ML estimates for known or invented materials (not simulated directly)

- (010)-oriented nickel(II) metaphosphate surface (Pbcn), from the bulk band edges: ML-HSE06 hybrid DFT E_vac − E_VBM 10.03 eV
- (001)-oriented BK2LiO3 surface (Pmmm), from the bulk band edges: ML-HSE06 hybrid DFT E_vac − E_VBM 3.83 eV
- K2AgZr2Br12·6H2O (P21/c), (11-1) surface, from the bulk band edges: ML-HSE06 hybrid DFT E_vac − E_VBM 6.84 eV
- (010)-oriented GeO4W surface (C2/c), from the bulk band edges: ML-HSE06 hybrid DFT E_vac − E_VBM 6.26 eV
- (010)-oriented Ge2O6Ti surface (C2), from the bulk band edges: ML-r2SCAN+U E_vac − E_VBM 9.07 eV
- (010)-oriented CaO8P2Zr surface (P-1), from the bulk band edges: ML-r2SCAN meta-GGA E_vac − E_VBM 7.14 eV
- (012)-oriented Br2MnS surface (P2_1/c), from the bulk band edges: ML-HSE06 hybrid DFT E_vac − E_VBM 6.87 eV
- (001)-oriented AgCoO8P2 surface (C2/m), from the bulk band edges: ML-r2SCAN meta-GGA E_vac − E_VBM 6.83 eV